Read every value below as a machine-learned estimate of what the stated method would give, not as a calculation or measurement. Some random noise has been added.

Property: neutral-interstitial binding energy; system: the In2V complex in diamond-cubic germanium with one cobalt atom in an interstitial position attached; surrogate HSE value: about 1.8 eV.
This section concerns Ge containing a single vanadium interstitial attached to a cluster of four B substituted next to a vacancy, whose interstitial binding energy (relative to the existing neutral cluster and a distant neutral interstitial, positive if bound) in surrogate HSE is 4.1 eV.
Density functional theory with surrogate HSE puts the binding energy (positive if they attract) (between neutral defects) for the complex formed by a gallium-on-silicon substitution and a bromine-on-silicon substitution in zincblende Si0.5Ge0.5 (ordered mixed crystal) at about 1.5 eV.
Method: surrogate HSE; property: association energy (energy released on pairing) for neutral pair from neutral constituents; structure: interstitial Al next to interstitial Fe in diamond-cubic Ge (Fd-3m); value: about 1.41 eV.
Within the surrogate HSE approximation, the binding energy (positive if they attract) (between neutral defects) for the (Zn_{Si}–Re_{Si}) defect complex in zincblende Si₀.₅Ge₀.₅ (atomically ordered alloy) takes the value 0.6 eV.
The short answer is that the surrogate HSE E_bind for neutral defects (positive means attraction) for a complex of substitutional Na and an interstitial Pd atom (Na_Si–Pd_i) in diamond cubic Si (Fd-3m, No. 227) is 2.8 eV.
The surrogate HSE functional places the neutral-interstitial binding energy for the Au_i defect held at a cluster of three Te substituted next to a vacancy in silicon (Si) at about 2.39 eV.
With surrogate HSE, the overall binding energy for a single GaBeV defect in diamond cubic Si (remark: all defects neutral) is 3.03 eV.
If you need the binding energy (neutral pair from neutral constituents, energy released on pairing) for interstitial vanadium adjacent to Fe substituting for Si in zinc blende Si0.5Ge0.5 (F-43m, chemically ordered alloy), surrogate HSE gives 2.47 eV.
Within surrogate HSE, the Eb (isolated defects minus complex) for neutral pair from neutral constituents for an Alᵢ-Cu_Si pair in diamond cubic Si comes to about 3.6 eV.
For the Pt-Li pair (Pt_Si–Li_i) in zinc-blende SiGe (ordered mixed crystal), the association energy (neutral defects, positive = bound) expected from surrogate HSE is 1.40 eV.
Based on surrogate HSE, the trapping energy (energy released when the neutral cluster binds one more neutral interstitial) for diamond-cubic Ge (Fd-3m) containing a single molybdenum interstitial attached to a dopant-vacancy complex of composition Mg3V is estimated at about 2.3 eV.
Surrogate HSE pair binding energy for neutral pair from neutral constituents (isolated defects minus complex) for a Pt–Cu defect pair (Pt_Si–Cu_i) in zinc-blende Si0.5Ge0.5 (F-43m, chemically ordered alloy): 1.86 eV.
The surrogate HSE value of the incremental interstitial binding energy for the MgV cluster in Si-I after capturing interstitial lithium (remark: all defects neutral) is about 1.5 eV.
For a vacancy of Ge next to As on Si's site in zinc-blende SiGe (F-43m, an ordered alloy), the surrogate HSE pairing energy (energy cost of separating the pair) for neutral defects is about 1.6 eV.
If you need the binding energy of the complex (positive means attraction) for neutral pair from neutral constituents for the complex formed by germanium at a substitutional site and an interstitial iron atom in diamond cubic Si, surrogate HSE gives 0.16 eV.
The surrogate HSE number for the binding energy (positive if they attract) (between neutral defects) of the P(Si)-Fe(i) associate in Si (silicon) is 0.8 eV.
Going by surrogate HSE, the E_b (neutral defects, energy released on pairing) for interstitial Li next to interstitial S in diamond cubic Si (Fd-3m) should be about 1.0 eV.
